Properties predicted by machine learning (not simulated directly):

We ran ML-DFT (r2SCAN) on a VB/GaAs(110) Schottky contact and found that its areal energy density of the interface is 2.13 J/m2.
We ran ML-DFT (r2SCAN) on a HfGe/AlGaN2(10-10) Schottky contact and found that its areal energy density of the interface is 0.72 J/m2.
We ran ML-DFT (r2SCAN) on a Be4B/N-terminated diamond(001) Schottky contact and found that its areal energy density of the interface is 1.89 J/m2.
When an IrGa/AlN(0001) Schottky contact is calculated with ML-DFT (r2SCAN), the areal energy density of the interface is 1.73 J/m2.